Q: What does ML-r²SCAN give for a (0001)-oriented intermetallic Na2MnPt3 surface (R-3m, no. 166)?
A: The surface energy is 1.0 J/m².

Q: What does ML-r²SCAN give for a (131)-oriented intermetallic SmAl4Ga2 surface (Cmmm, no. 65)?
A: The surface energy is 0.9 J/m².

Q: What does ML-r2SCAN+rVV10 give for the (11-23) face of barium calcium titanium oxide (BaCaTi2O6) (R3m, no. 160)?
A: The surface energy is 1.4 J/m².

Q: What does ML-r2SCAN+D4 give for a (1-10)-oriented Y2Ge2O7 surface (P-1, no. 2)?
A: The surface energy is 1.1 J/m².

Q: What does ML-r²SCAN give for a (001)-oriented intermetallic SrRh2Zn3 surface (Cmcm, no. 63)?
A: The surface energy is 1.2 J/m².

Task: estimate the ML-r²SCAN result for the (103) face of lutetium manganese silicide (LuMn2Si2) (I4/mmm, no. 139).
Answer: surface energy 1.6 J/m²

Q: What does ML-r2SCAN+rVV10 give for a (101)-oriented GaSbS4 surface (P-421m, no. 113)?
A: The surface energy is 0.3 J/m².

Q: What does ML-r2SCAN+rVV10 give for the (015) surface of Ni3GaSi5 (Imm2)?
A: The surface energy is 1.6 J/m².

Q: What does ML-r²SCAN give for the (211) face of niobium oxide (Nb2O5) (I-4, no. 82)?
A: The surface energy is 0.8 J/m².

Q: What does ML-r²SCAN give for the (102) surface of Ho10Sn4C3 (I4/mmm)?
A: The surface energy is 1.3 J/m².

Task: estimate the ML-r²SCAN result for a (0001)-oriented NIr11 surface (P-3m1, no. 164).
Answer: surface energy 1.9 J/m²

Q: What does ML-r²SCAN give for a (010)-oriented ErCsP4O12 surface (P21/c, no. 14)?
A: The surface energy is 0.5 J/m².

Q: What does ML-r²SCAN give for the (100) face of zirconium cobalt iodide (Zr2CoI5) (P4/ncc, no. 130)?
A: The surface energy is 0.0 J/m².

Task: estimate the ML-r2SCAN+rVV10 result for a (001)-oriented Ga2In3Cu3P2S6 surface (Cm, no. 8).
Answer: surface energy 0.7 J/m²

Task: estimate the ML-r2SCAN+rVV10 result for the (10-12) surface of GeSi2As (P-3m1).
Answer: surface energy 1.2 J/m²

Q: What does ML-r2SCAN+rVV10 give for the (11-2) face of barium calcium phosphide (Ba2CaP2) (P21/c, no. 14)?
A: The surface energy is 0.7 J/m².